Calculated results with some random noise added

| Crystal | Space group | Case | Method | Remark | Result |
|---|---|---|---|---|---|
| wurtzite GaN | - | S_N substitutional defect with Sn substituting for Ga as its nearest neighbour | approximate HSE06 | - | neutral binding energy -0.13 eV |
| 4H-SiC | P63mc | B on Si's site next to vanadium (V, which isn't a vacancy) on Si's site | approximate HSE | - | binding energy (positive if they attract) (B_Si(-1) + vanadium_Si(-1) → B_Si–vanadium_Si(-2)) -0.4 eV |
| Hf0.5Zr0.5O2 in hafnia's polar orthorhombic form, with Hf and Zr in alternate (001) planes | - | N on O's site next to a vacancy of O | approximate HSE06 | a level of N_O–v_O may be missing | neutral binding energy 2.69 eV |
| beta-Si3N4 | - | 1NN complex of the Ge-on-Si substitution with Ti on the Si sublattice | approximate HSE06 | - | binding energy (positive if they attract) (Ge_Si(0) + Ti_Si(0) → Ge_Si–Ti_Si(0)) -0.19 eV |
| bixbyite In2O3 | - | C occupying one O site and one Ge atom in place of a host In atom side by side | approximate HSE06 | - | charge-neutral pair binding energy 0.51 eV |
| 2H-AlN | - | Ti_Al substitutional defect and one Hf atom in place of a host Al atom side by side | approximate HSE06 | - | complex binding energy with E_F at the valence band's top -0.41 eV |
| zinc-blende SiGe | - | vacancy left by a missing Si atom and the Si vacancy on neighbouring sites, an ordered alloy | approximate HSE06 | v_Si–v_Si(-2) can rearrange into a lower defect; v_Si–v_Si can rearrange into a lower defect | Fermi-level-dependent binding energy at the conduction band's bottom -0.48 eV |
| diamond-cubic Ge | Fd-3m | Bi at a site normally held by Ge and a single Bi atom replacing Ge on neighbouring sites | approximate HSE06 | - | binding energy of the 0 complex 0.75 eV |